A fitted model's guesses for real and hypothetical materials (not first-principles results):

formula	symmetry	method	total intensity of the IR-active modes [km/mol]
Ti8NbV15O56	R3	ML-r²SCAN	48618
PrSbO3	P-31c	ML-r2SCAN+rVV10 and r2SCAN	3922
PbY6Si3B6O24F2	P3m1	ML-r²SCAN	32332
Na2MnSb2S6	P21/c	ML-r2SCAN+rVV10 and HSE06	4732
SiOS	C2/m	ML-r2SCAN+rVV10 and r2SCAN	2133
Ca3MnPt2O9	P-3m1	ML-r2SCAN+U and HSE06	15061
Mg4Mn2O7	Cmce	ML-r2SCAN+U and HSE06	8796
CaBiAlAs2O7	Cmm2	ML-r²SCAN	8751